Estimates, from a fitted model

Columns: ML-estimated C11 [gigapascals]; ML-estimated volume per atom [Å³]; ML-estimated polycrystalline shear modulus [GPa]; ML-estimated Young's modulus E [GPa]
Fm-3m Fe0.55Ni0.45: 189 11.64 61 163
Cs0.92Rb0.08: 3.54 109.1 0.80 2.06
SrMg2Zn4Te7: 59 30.1 17.4 46.0
Nd2MgPd2: 91 23.3 23.1 65
P-3m1 K3LiCr2O8: 53 15.72 14.6 36.5
Ge2P3: 96 19.77 34.3 84
V3O: 331 11.50 93 244
Nd3ZrZn15: 134 17.96 47.1 122